These calculated values have been blurred a little, so none is exact

Formula, Space group, Case, Method, Remark, Result
C, "Fd-3m, No. 227", Al-Sn pair (Al(C)–Sn(C)), approximate HSE, -, trap depth Ec − Et (+/0) 1.73 eV
β-Ga2O3, "C2/m, No. 12", C-H pair (C(O)–H(i)), approximate HSE, -, binding energy (positive means attraction) for Fermi level in the middle of the gap -0.06 eV
Nb, -, H interstitial migration, approximate r²SCAN, -, three-dimensional migration energy 0.23 eV
α-quartz GeO2, "P3_121, No. 152", Si-Y pair (Si(Ge)–Y(Ge)), approximate HSE, Si_Ge–Y_Ge can rearrange into a lower defect; Y_Ge can rearrange into a lower defect, binding energy (positive means attraction) for (Si(Ge)-Y(Ge))[-] formed from Si(Ge)[0] + Y(Ge)[-] 0.39 eV
monoclinic HfO2, "P2_1/c, No. 14", Ca-Cu pair (Ca(Hf)–Cu(i)), approximate HSE, -, trap level Et − Ev (+/0) 0.72 eV
rutile SnO2, "P4_2/mnm, No. 136", F-N pair (F(O)–N(O)), approximate HSE, -, binding energy (positive means attraction) for neutral pair from neutral constituents 1.19 eV
hexagonal BN, -, Be-Mg pair (Be(B)–Mg(B)), approximate HSE, Be_B–Mg_B(-2) has rearranged away from the named sites, binding energy (positive means attraction) for (Be(B)-Mg(B))[2-] formed from Be(B)[-] + Mg(B)[-] -0.11 eV
HfZrO4, "Pc, No. 7", "C-vacancy pair (C(O)–V(O)), ordered alloy", approximate HSE, -, trap level Et − Ev (2-/4-) 5.99 eV
zircon-type ZrSiO4, -, F-vacancy pair (F(O)–V(Zr)), approximate HSE, the host may rearrange around F_O–v_Zr(+2); a lower state of F_O–v_Zr(+2) may be missing; the host may rearrange around v_Zr(+1); a lower state of v_Zr(+1) may be missing, binding energy (positive means attraction) for Fermi level at the valence band maximum 1.25 eV
ZnO, -, "Mn interstitial migration, 2+ charge state, unpaired electrons: 5", approximate r²SCAN, -, three-dimensional migration energy 0.91 eV
2H-WSe2, P63/mmc, Cl on Se's site next to interstitial H, approximate HSE, -, binding energy (positive means attraction) for (Cl(Se)-H(i))[2+] formed from Cl(Se)[+] + H(i)[+] -0.56 eV
InGaZnO4, "P2/m, No. 10", "Mg-O pair (Mg(Zn)–O(i)), ordered alloy", approximate HSE, -, trap level Et − Ev (0/2-) 2.87 eV
alpha-quartz SiO2, P3221, B on Si's site next to interstitial K, approximate HSE, -, binding energy (positive means attraction) for (B(Si)-K(i))[0] formed from B(Si)[-] + K(i)[+] 1.14 eV
β-Si3N4, P63/m, vacancy of N next to a vacancy of Si, approximate HSE, -, trap depth Ec − Et (-/3-) 3.6 eV
3C-SiC, -, B on the C site (B(C)), approximate HSE, -, trap level Et − Ev (+/0) -0.12 eV
AlN, -, C-H pair (C(N)–H(i)), approximate HSE, C_N–H_i(+4) may not be converged; C_N(+5) may not be converged, binding energy (positive means attraction) for Fermi level at the valence band maximum -0.07 eV